Estimated by a model fitted to DFT

compound	symmetry	system	functional	remark	result
ferroelectric orthorhombic HfO2	-	Ta on Hf's site next to interstitial Cu	surrogate HSE06	shallow levels aren't counted	position of the -3/-4 level above the VBM 5.41 eV
rutile GeO2	P42/mnm	magnesium replacing a germanium atom next to antimony substituting for germanium	ML-estimated HSE06	-	binding energy in the neutral charge state 3.57 eV
antiferrodistortive SrTiO$_3$	-	complex formed by a magnesium atom occupying a titanium lattice site and a vanadium interstitial defect	ML-predicted HSE06 hybrid DFT	shallow levels aren't counted	charge-state transition level (+3/+1) referenced to the VBM 0.61 eV
Si3N4	P63/m	vanadium migration by the interstitial mechanism, β-phase, charge +3	estimated r2SCAN	-	migration barrier 0.73 eV
zinc-blende GaSb	-	Be on the Ga sublattice paired with the Na-on-Ga substitution at nearest-neighbour distance	ML-estimated HSE06	-	energy gain upon Be_Ga(-1) + Na_Ga(-2) → Be_Ga–Na_Ga(-3) -0.35 eV
bixbyite In2O3	-	S on O's site next to W on In's site	ML-predicted HSE06	-	binding energy at E_F = the conduction band's bottom -0.03 eV
zinc-blende GaP	F-43m	substitutional Hf on the Ga site adjacent to the Be-on-Ga substitution	ML-estimated HSE06	-	complex binding energy with E_F at mid-gap 0.4 eV
diamond	-	aluminum on the carbon site paired with a Sb_C substitution	ML-estimated HSE06	-	E_B (neutral) 4.08 eV
diamond-cubic Ge	Fd-3m	Ag_Ge-Mn_i complex	surrogate HSE06	-	neutral binding energy 1.9 eV
silicon	-	nearest-neighbour configuration of one Ga atom in place of a host Si atom and Al at a site normally held by Si	ML-predicted HSE06	-	binding energy (positive if they attract) (Al_Si(-1) + Ga_Si(-1) + 2 h⁺ → Al_Si–Ga_Si(0)) 0.6 eV
monoclinic ZrO2	-	Ge on Zr's site next to S on O's site	ML-HSE06	-	binding energy of the pair in charge state 0 1.42 eV
hexagonal La2O3	-	complex of a N atom occupying an O site and a Ta atom occupying a La site	surrogate HSE06	shallow levels aren't counted	(0/-1) level measured from the valence band maximum 4.56 eV
alpha-Al2O3	R-3c	nearest-neighbour configuration of substitutional Cl on the O site and the Cu interstitial	ML-estimated HSE06	-	fixed-charge binding energy (q = +4) -0.77 eV
wurtzite ZnO	-	substitutional Na on the Zn sublattice next to Sb substituting for Zn	ML-HSE06	shallow levels aren't counted	(+1/0) level measured from the valence band maximum 2.13 eV
4H-SiC	P63mc	nearest-neighbor pair of Ge at a C site and substitutional B on the Si sublattice	surrogate HSE06	-	binding energy of the neutral pair 1.86 eV
alpha-quartz SiO2	P3221	Na substituting for Si next to S on the O site	ML-HSE06	shallow levels aren't counted	ε(+1/-1) above the valence band maximum 2.74 eV
zinc-blende ZnS	F-43m	Nb on Zn's site next to interstitial vanadium (V, which isn't a vacancy)	ML-predicted HSE06	shallow levels aren't counted	transition level below conduction band (+1/0) 1.01 eV
sinoite (Si2N2O)	-	nearest-neighbour pair of a single Ga atom replacing Si and the V_Si defect	surrogate HSE06	shallow levels aren't counted	CBM-referenced depth of ε(-3/-4) 2.25 eV
rock-salt MgO	-	Al substituting for Mg next to a N atom at an interstitial site	surrogate HSE06	-	binding energy, neutral complex from neutral partners 4.23 eV
wurtzite GaN	P63mc	complex of Mg replacing a Ga atom and Ni in place of one Ga atom	estimated HSE06	shallow levels aren't counted	ε(0/-1) measured down from the conduction band edge 2.6 eV
rhombohedral LiTaO3	-	Te_int in charge state +6	ML-estimated r2SCAN	-	energy barrier for diffusion (excluding formation) 3.95 eV
Hf0.5Zr0.5O2 in hafnia's polar orthorhombic form, with Hf and Zr in alternate (001) planes	-	1NN complex of the Hf interstitial with Y substituting for Hf	ML-HSE06	shallow levels aren't counted	transition level for 0/-1 relative to the VBM 4.71 eV
BN	P63/mmc	migration of interstitial potassium, hexagonal, charge +1	ML-predicted r2SCAN	-	energy barrier for diffusion (excluding formation) 0.29 eV
wurtzite BeO	P63mc	N occupying one O site as a nearest neighbour of N on the O sublattice	estimated HSE06	-	charge-neutral pair binding energy 1.08 eV